Surrogate-model predictions

Pm-3m CsPbCl3(110) on Fm-3m Rb2S(110) was studied in surrogate r2SCAN+rVV10, where its work of separation per unit area equals 0.74 J m⁻².
Within surrogate r2SCAN+rVV10, a film of VNi3 (001) on Ag3Sn (001) is found to have a work of separation per unit area of 2.97 J m⁻².
Within surrogate r2SCAN+rVV10, a film of CaMg2Bi2 (0001) on BiTaO4 (010) is found to have a work of separation per unit area of 1.13 J m⁻².
Within surrogate r2SCAN+rVV10, a film of TiSi2 (010) (Fddd) on Si2N2O (010) (remark: this method failed a lab check: work of separation) is found to have a work of separation per unit area of 2.3 J m⁻².
a film of InGaO3 (0001) on cubic SrZrO3 (110) was studied in surrogate r2SCAN+rVV10, where its work of separation per unit area equals 2 J m⁻².
Pm-3m HfIr3(100) on F-43m ZnSe(110) was studied in surrogate r2SCAN+rVV10 (remark: this method failed a lab check: work of separation), where its work of separation per unit area equals 2.21 J m⁻².
Within surrogate r2SCAN+rVV10, a film of KAuO2 (010) on CoCr2O4 (100) is found to have a work of separation per unit area of 1.01 J m⁻².
a film of SrHg (111) on B6O (0001) was studied in surrogate r2SCAN+rVV10 (remark: this method failed a lab check: work of separation), where its work of separation per unit area equals 2.95 J m⁻².
a film of Ti2AlN (0001) on Ti5Si3 (10-10) was studied in surrogate r2SCAN+rVV10, where its work of separation per unit area equals 4.71 J m⁻².
a film of Ti5Se4 (100) on AlGaAs2 (112) [zincblende (110)] was studied in surrogate r2SCAN+rVV10 (remark: this method failed a lab check: work of separation), where its work of separation per unit area equals 0.39 J m⁻².
a film of CoB (210) on Ta2GaC (0001) was studied in surrogate r2SCAN+rVV10, where its work of separation per unit area equals 5.48 J m⁻².
Within surrogate r2SCAN+rVV10, a film of HoRh (110) on NiB (010) is found to have a work of separation per unit area of 3.03 J m⁻².